Task: estimate the ML-r²SCAN+rVV10 result for 2L-Nb3IrS8 (remark: this method failed a lab check).
Answer: work of separation 0.354 J/m2

Task: estimate the ML-r²SCAN+rVV10 result for the Y(10-10)–α-In2Se3 monolayer (tetrahedral In down) interface.
Answer: unrelaxed W_sep 6.19 J/m2

Task: estimate the ML-DFT (r2SCAN) result for La6TiAl17Pt6 in P3m1.
Answer: free-carrier plasma frequency 2.29 eV

Q: What does ML-r²SCAN+rVV10 give for ordered Mg3Sb0.5As1.5 in Ia-3?
A: The average lattice thermal conductivity κL at room temperature without isotope scattering (Boltzmann transport equation, r2SCAN) is 3.8 W/(m K).

Q: What does ML-DFT (r2SCAN) give for amorphous Si60Y40 oxynitride with 28% N (remark: a learned potential made the glass)?
A: The ΔE_form is -2.72 eV/atom.

Q: What does ML-DFT (r2SCAN) give for a dilute Hf solute in Mn in P63/mmc?
A: The enthalpy of solution from the pure element is 0.03 eV.

Task: estimate the ML-r²SCAN+rVV10 result for a-Si0.74Bi0.26O1.16N0.47 (remark: a learned potential made the glass).
Answer: tensile modulus 90 GPa

Task: estimate the ML-DFT (r2SCAN) result for La3Co2In3 in C2/m.
Answer: free-carrier plasma frequency 2.50 eV

Q: What does ML-DFT (r2SCAN) give for a (0001)-oriented SiSc3N4 surface in P63/mmc?
A: The hydrogen adsorption energy calculated with the r²SCAN functional is -1.04 eV.

Q: What does ML-hybrid DFT (HSE06) give for the point defect v_Ag in Ag2AlBSe4 in I4122 (remark: further charges may be stable)?
A: The E(0/−) - E_VBM is 0.06 eV.

Task: estimate the ML-r²SCAN+U+rVV10 result for CuMn(CO3)2 in P21/c.
Answer: G 41.7 GPa

Task: estimate the ML model of a dielectric-dependent hybrid+SOC result for the LaScxIn1−xO3 (x = 0.25)/SrZrxHf1−xO3 (x = 0.75) interface on CaZrO3(001) (remark: this method failed a lab check).
Answer: VBO (LaSc0.25In0.75O3 relative to SrZr0.75Hf0.25O3) 0.72 eV